Machine-learning estimates, not calculations

At the ML-predicted r2SCAN+rVV10 level, the RbPrSe2(10-14) [R-3m]/copper niobium sulfide (110) [P-43m] interface shows an ideal work of separation (W_sep) of 0.73 J m-2.
According to ML-predicted r2SCAN+rVV10, Cu3Au(111)/K-terminated potassium magnesium fluoride (001) (remark: this method failed a lab check: a work of adhesion's change between two substrates) has a separation work of 0.32 J m-2.
At the ML-predicted r2SCAN+rVV10 level, Fm-3m TaC(100) on Fm-3m BaF2(110) (remark: this method failed a lab check: work of separation) shows an ideal work of separation (W_sep) of 0.69 J m-2.
At the ML-predicted r2SCAN+rVV10 level, the zirconium dodecaboride (110) [Fm-3m]/copper aluminum disulfide (110) [I-42d] interface (remark: this method failed a lab check: work of separation) shows an ideal work of separation (W_sep) of 2.01 J m-2.
At the ML-predicted r2SCAN+rVV10 level, the ruthenium(0001) [P63/mmc]/calcium iodide (0001) [P-3m1] interface (remark: this method failed a lab check: work of separation) shows an ideal work of separation (W_sep) of 0.35 J m-2.
According to ML-predicted r2SCAN+rVV10, the strontium hafnate (101) [Pnma]/lanthanum fluoride selenide (10-10) [P63/mmc] interface has an ideal work of separation (W_sep) of 1.1 J m-2.
At the ML-predicted r2SCAN+rVV10 level, the YbHg(110) [Pm-3m]/YGa2(0001) [P6/mmm] interface shows an ideal work of separation (W_sep) of 2.15 J m-2.
At the ML-predicted r2SCAN+rVV10 level, the Nb3Te(110) [Pm-3n]/yttrium diboride (10-11) [P6/mmm] interface shows an ideal work of separation (W_sep) of 3.82 J m-2.
According to ML-predicted r2SCAN+rVV10, the TiTc(110) [Pm-3m]/Zr3AlN(001) [Cmcm] interface has an ideal work of separation (W_sep) of 3.74 J m-2.
At the ML-predicted r2SCAN+rVV10 level, the ZrRh3(100) [Pm-3m]/zirconium trisulfide (001) [P21/m] interface (remark: this method failed a lab check: work of separation) shows an ideal work of separation (W_sep) of 2.25 J m-2.
At the ML-predicted r2SCAN+rVV10 level, Pm-3m CoAl(110) on I4/mmm Pt2Si(101) shows an ideal work of separation (W_sep) of 3.11 J m-2.
At the ML-predicted r2SCAN+rVV10 level, CuZn(110) on Hf-ended SrHfO3(010) (orthorhombic perovskite structure) (remark: this method failed a lab check: a work of adhesion's change between two substrates) shows a separation work of 1.13 J m-2.
According to ML-predicted r2SCAN+rVV10, the HoRh(100) [Pm-3m]/zirconium dihydride (101) [I4/mmm] interface has an ideal work of separation (W_sep) of 2.89 J m-2.
At the ML-predicted r2SCAN+rVV10 level, the terbium arsenide (100) [Fm-3m]/strontium stannate (010) [Pnma] interface (remark: this method failed a lab check: work of separation) shows an ideal work of separation (W_sep) of 2.39 J m-2.
According to ML-predicted r2SCAN+rVV10, I4/mmm TaNi2(001) on I4/mmm Sr3Ti2O7(001) (remark: this method failed a lab check: work of separation) has an ideal work of separation (W_sep) of 1.25 J m-2.
At the ML-predicted r2SCAN+rVV10 level, Mo(110) on LiYF4(101) (scheelite structure) (remark: this method failed a lab check: a work of adhesion's change between two substrates) shows a separation work of 0.57 J m-2.